Learned estimates of DFT results for materials that may not exist (not calculations)

Calculations on an In0.4375Ga0.5625As0.75P0.25/InxGa1−xAs (x = 0.625) heterostructure on a (001) GaP substrate with ML-HSE06 with spin–orbit coupling (remark: this method failed a lab check) yield a valence band discontinuity ΔEv (positive if higher in In0.4375Ga0.5625As0.75P0.25) of -0.20 eV.
Calculations on a GaAs/InxAl1−xAs (x = 0.875) heterostructure on a (110) GaAs substrate with ML-HSE06 with spin–orbit coupling (remark: this method failed a lab check) yield a valence band discontinuity ΔEv (positive if higher in GaAs) of -0.32 eV.
With ML-HSE06 with spin–orbit coupling, we obtain for In0.1875Al0.8125Sb/In0.125Ga0.875As0.25Sb0.75 on InP(001) (remark: this method failed a lab check) a valence band discontinuity ΔEv (positive if higher in In0.1875Al0.8125Sb) of -0.13 eV.
Calculations on an AlxGa1−xP (x = 0.125)/GaAs1−xPx (x = 0.625) heterostructure on a (110) GaP substrate with ML-HSE06 with spin–orbit coupling (remark: this method failed a lab check) yield a valence band discontinuity ΔEv (positive if higher in Al0.125Ga0.875P) of -0.41 eV.
With ML-HSE06 with spin–orbit coupling, we obtain for a GaAs/Si1−xGex (x = 0.96875) heterostructure on a (001) GaAs substrate (remark: this method failed a lab check) a valence band discontinuity ΔEv (positive if higher in GaAs) of -0.55 eV.
With ML-HSE06 with spin–orbit coupling, we obtain for an In0.0625Al0.375Ga0.5625As/InAs heterostructure on a (001) GaAs substrate (remark: this method failed a lab check) a valence band discontinuity ΔEv (positive if higher in In0.0625Al0.375Ga0.5625As) of -0.51 eV.
With ML-HSE06 with spin–orbit coupling, we obtain for a GaAs1−xSbx (x = 0.5625)/AlxGa1−xSb (x = 0.375) heterostructure on a (001) InP substrate (remark: this method failed a lab check) a valence band discontinuity ΔEv (positive if higher in GaAs0.4375Sb0.5625) of -0.24 eV.
Calculations on an AlxGa1−xAs (x = 0.5625)/Zn0.5625Cd0.1875Mg0.25S0.4375Se0.125Te0.4375 heterostructure on a (001) GaAs substrate with ML-HSE06 with spin–orbit coupling (remark: this method failed a lab check) yield a valence band discontinuity ΔEv (positive if higher in Al0.5625Ga0.4375As) of 0.23 eV.
Calculations on an In0.0625Al0.9375As0.5P0.5/InxGa1−xP (x = 0.3125) heterostructure on a (001) GaAs substrate with ML-HSE06 with spin–orbit coupling (remark: this method failed a lab check) yield a valence band discontinuity ΔEv (positive if higher in In0.0625Al0.9375As0.5P0.5) of -0.28 eV.
With ML-HSE06 with spin–orbit coupling, we obtain for an In0.6875Al0.0625Ga0.25As/In0.25Al0.75As0.875Sb0.125 heterostructure on a (110) InP substrate (remark: this method failed a lab check) a valence band discontinuity ΔEv (positive if higher in In0.6875Al0.0625Ga0.25As) of 0.21 eV.
With ML-HSE06 with spin–orbit coupling, we obtain for an InxGa1−xAs (x = 0.4375)/InxAl1−xP (x = 0.6875) heterostructure on a (001) In0.625Ga0.375As substrate (remark: this method failed a lab check) a valence band discontinuity ΔEv (positive if higher in In0.4375Ga0.5625As) of 0.49 eV.
With ML-HSE06 with spin–orbit coupling, we obtain for a Hg0.3125Cd0.3125Mg0.375Se/In0.75Al0.25As0.5P0.5 heterostructure on a (110) GaSb substrate (remark: this method failed a lab check) a valence band discontinuity ΔEv (positive if higher in Hg0.3125Cd0.3125Mg0.375Se) of -0.67 eV.
Calculations on an AlxGa1−xAs (x = 0.6875)/AlxGa1−xAs (x = 0.0625) heterostructure on a (001) In0.375Al0.625As substrate with ML-HSE06 with spin–orbit coupling (remark: this method failed a lab check) yield a valence band discontinuity ΔEv (positive if higher in Al0.6875Ga0.3125As) of -0.37 eV.
Calculations on a ZnxCd1−xSe (x = 0.375)/InxGa1−xAs (x = 0.25) heterostructure on a (110) InP substrate with ML-HSE06 with spin–orbit coupling (remark: this method failed a lab check) yield a valence band discontinuity ΔEv (positive if higher in Zn0.375Cd0.625Se) of -0.90 eV.
With ML-HSE06 with spin–orbit coupling, we obtain for In0.5Ga0.5P/In0.0625Al0.875Ga0.0625As0.8125Sb0.1875 on GaAs(001) (remark: this method failed a lab check) a valence band discontinuity ΔEv (positive if higher in In0.5Ga0.5P) of -0.39 eV.
With ML-HSE06 with spin–orbit coupling, we obtain for an In0.5625Al0.25Ga0.1875As/InxGa1−xP (x = 0.3125) heterostructure on a (001) GaAs substrate (remark: this method failed a lab check) a valence band discontinuity ΔEv (positive if higher in In0.5625Al0.25Ga0.1875As) of 0.46 eV.